Machine-learning estimates for known or invented materials.

Q: What does ML-r2SCAN give for a neutral vacant magnesium site in Y4MgTi9Pd3Ru7 (F-43m, no. 216) (in the magnesium-rich limit)?
A: The formation energy is 1.8 eV.

Q: What does ML-r2SCAN give for a neutral vacant silver site in Ag3Al4 (C2/m, no. 12) (in the silver-rich limit)?
A: The formation energy is 0.5 eV.

Task: estimate the ML-r2SCAN result for a neutral N vacancy in Ca6P2NS (P21/c) (N-rich).
Answer: formation energy 3.2 eV

Task: estimate the ML-r2SCAN result for a neutral vacant oxygen site in SrV3O8 (C2/c, no. 15) (in the oxygen-rich limit).
Answer: formation energy 3.4 eV

Q: What does ML-r2SCAN give for a neutral vacant germanium site in Li2HgGeSe4 (I-4, no. 82) (in the germanium-rich limit)?
A: The formation energy is 3.1 eV.

Task: estimate the ML-r2SCAN result for a neutral vacant nitrogen site in Hf2VN4 (R3m, no. 160) (in the nitrogen-rich limit).
Answer: formation energy 1.5 eV

Task: estimate the ML-r2SCAN result for a neutral vacant gadolinium site in Gd3NbO7 (Cmcm, no. 63) (in the gadolinium-rich limit).
Answer: formation energy 12.2 eV

Task: estimate the ML-r2SCAN result for a neutral vacant gallium site in U2Mn11GaCo3Si5 (P63/mmc, no. 194) (in the gallium-rich limit).
Answer: formation energy 2.4 eV

Q: What does ML-r2SCAN give for a neutral Pd vacancy in SnPdIn4 (Cmcm) (Pd-rich)?
A: The formation energy is 1.4 eV.

Task: estimate the ML-r2SCAN result for a neutral O vacancy in Dy2O3 (R-3c) (O-rich).
Answer: formation energy 7.1 eV

Task: estimate the ML-r2SCAN result for a neutral C vacancy in Y3SnC (Pm-3m) (C-rich).
Answer: formation energy 1.9 eV

Q: What does ML-r2SCAN give for a neutral vacant molybdenum site in U2Mo2C3 (C2/m, no. 12) (in the molybdenum-rich limit)?
A: The formation energy is 2.8 eV.